Estimates for ideal, clean interfaces

When P63/mmc Ta2GaC(0001) on P6/mmm ZrB2(0001) is calculated with ML-estimated r2SCAN+rVV10, the work of interfacial separation is 7.81 J/m2.
When a hexagonal Ru₇B₃(0001)/antiperovskite K₃OI(100) stack is calculated with ML-estimated r2SCAN+rVV10 (remark: this method failed a lab check: work of separation), the work of interfacial separation is 1.81 J/m2.
We ran ML-estimated r2SCAN+rVV10 on Pm-3m Ti3AlC(100) on Pnma TiB(001) and found that its work of interfacial separation is 5.71 J/m2.
We ran ML-estimated r2SCAN+rVV10 on P4/nmm ZrS(001) on Fd-3m MgAl2O4(100) (remark: this method failed a lab check: work of separation) and found that its work of interfacial separation is 1.38 J/m2.
When an anti-ThCr2Si2-type La₂BiO₂(103)/cubic MgAu(111) stack is calculated with ML-estimated r2SCAN+rVV10, the work of interfacial separation is 1.26 J/m2.
We ran ML-estimated r2SCAN+rVV10 on Fm-3m Ir(100) on Fm-3m Ag(110) and found that its work of interfacial separation is 3.03 J/m2.
We ran ML-estimated r2SCAN+rVV10 on I4/mmm In(101) on Cmcm NbB(001) and found that its work of interfacial separation is 2.53 J/m2.
When P42/mnm MoO2(001) on I4/mcm Co2B(110) is calculated with ML-estimated r2SCAN+rVV10, the work of interfacial separation is 2.67 J/m2.